Within ML-r²SCAN, Cu2Ag5Bi8Se11 (P4212) is found to have an interband ε2 (1.5 eV) of 14.
The point defect Nb$_{\mathrm{Zr}}$ in Ge1 O8 Zr3 (I$\bar{4}$2m, tetragonal) (Δμ at the growth limit of lowest defect ΔH$_{f}$) was studied in ML-r²SCAN with HSE06 band edges (remark: further charges may be stable), where its formation energy with Fermi level at valence band top (charge -1) equals 5.8 eV.